| Compound | Symmetry | System | Method | Heat of solution from its element [eV] |
|---|---|---|---|---|
| body-centered tetragonal In | - | dilute Ge dopant | ML-r2SCAN | 0.75 |
| As | No. 166 | dilute Sb dopant | ML-r²SCAN+rVV10 | 0.29 |
| Mn | No. 217 | dilute Ag dopant | ML-r2SCAN | 0.33 |
| Ru | No. 213 | dilute Cd dopant | ML-r2SCAN | 1.53 |
| Al | No. 225 | dilute N dopant | ML-r2SCAN | -0.05 |
| fcc Pt | - | dilute Ge dopant | ML-r2SCAN | -0.72 |
| Hf | No. 191 | dilute Ga dopant | ML-r2SCAN | -0.55 |
| fcc Cu | - | dilute Mn dopant | ML-r2SCAN | 0.16 |